Machine-learning estimates, not calculations

Compound; Space group; System; Method; Remark; Result
α-Al2O3; -; Si substituting for Al adjacent to Si substituting for Al; ML-HSE06; -; binding energy (Fermi level at the conduction band's bottom) 0.21 eV
periclase (MgO); -; F_i-Na_i complex; ML-estimated HSE06; -; pair binding energy for a Fermi level at the conduction band's bottom 0.72 eV
ferroelectric orthorhombic HfO2; -; Se at an O site paired with Se on the O site; surrogate HSE06; -; binding energy (positive if they attract) (Fermi level at the host's own trapped hole's level) -3.29 eV
AlAs; F-43m; Ca_Al–V_Al pair, q = -4, zinc-blende; estimated HSE06; -; migration barrier 2.13 eV
SiC; P63mc; +3 state of Re in interstitial configuration, 4H; surrogate HSE06; -; migration barrier 2.92 eV
IGZO; P2/m; pair made of an aluminum atom occupying a zinc lattice site and the vanadium interstitial, ordered arrangement of the alloy atoms; ML-estimated HSE06; -; binding energy (positive if they attract) (between neutral defects) 0.09 eV
MoS2; P63/mmc; Sb in interstitial configuration carrying total charge -1, bulk 2H; ML-predicted r2SCAN; -; migration energy 0.92 eV
Si; Fd-3m; Se atom at an interstitial site with charge 0, diamond-cubic; ML-estimated r2SCAN; -; migration barrier 1.37 eV
HfSiO4; I41/amd; interstitial manganese diffusion, zircon-type, charge +2; surrogate HSE06; -; activation energy for migration 0.44 eV
β-Ga2O3; C2/m; Mo-on-Ga substitution directly beside one As atom in place of a host O atom; estimated HSE06; shallow levels aren't counted; transition level for 0/-1 relative to the VBM 3.72 eV
bixbyite In2O3; -; As_O-S_O pair; ML-estimated HSE06; -; binding energy associated with As_O(+3) + S_O(+2) → As_O–S_O(+5) -0.23 eV
rhombohedral LaAlO3; R-3c; Si_Al-W_La complex; estimated HSE06; -; binding energy for Si_Al(+1) + W_La(+2) → Si_Al–W_La(+3) -0.06 eV
α-quartz SiO2; -; H interstitial next to P at a site normally held by O; estimated HSE06; -; binding energy (Fermi level at the valence band's top) -1.26 eV
In0.5Ga0.5As, with In and Ga in alternate (001) planes (the real alloy is mostly random); -; Fe interstitial and an interstitial Fe atom side by side; estimated HSE06; -; neutral binding energy 0.24 eV
C-type Y2O3; -; Co interstitial beside a Be atom occupying an Y site; ML-predicted HSE06; -; binding energy of the complex formed via Be_Y(-1) + Co_i(0) → Be_Y–Co_i(-1) 0.92 eV
2H-WSe2; -; B on W's site next to Be on W's site; ML-HSE06; -; reaction energy gain for B_W(-2) + Be_W(-2) → B_W–Be_W(-4) -1.2 eV
HfZrO4; Pc; Cu-on-Zr substitution next to La on the Zr sublattice, an ordered alloy; surrogate HSE06; shallow levels aren't counted; location of ε(-3/-4) above the valence band edge 3.28 eV
rutile SnO2; P42/mnm; substitutional Te on the O site as a nearest neighbour of the C-on-Sn substitution; ML-estimated HSE06; -; binding energy at E_F = the valence band's top 2.52 eV
β-Si3N4; -; Sb replacing a Si atom next to a Fe_i interstitial; ML-HSE06; -; binding energy at E_F = the conduction band's bottom 0.35 eV
CaF2; Fm-3m; Hf_Ca-O_F complex; ML-HSE06; shallow levels aren't counted; depth of the +2/+1 level below the CBM 6.92 eV
wurtzite ZnO; P63mc; In substituting for Zn paired with a Be_i interstitial; ML-estimated HSE06; -; binding energy (positive if they attract) (In_Zn(+1) + Be_i(+2) + 2 e⁻ → In_Zn–Be_i(+1)) -0.57 eV
cubic GaAs; -; substitutional Cl on the As site directly beside Si occupying one As site; ML-HSE06; -; Fermi-level-dependent binding energy at the valence band's top 0.58 eV
zinc-blende ZnSe; F-43m; nearest-neighbor pair of Si at a Zn site and a Li_Zn substitution; ML-estimated HSE06; shallow levels aren't counted; +1/-1 level below the conduction band minimum 0.06 eV
zinc-blende BAs; -; complex of Ge on the B site and Ta replacing a B atom; estimated HSE06; -; association energy for Ge_B(+1) + Ta_B(+2) → Ge_B–Ta_B(+3) -0.81 eV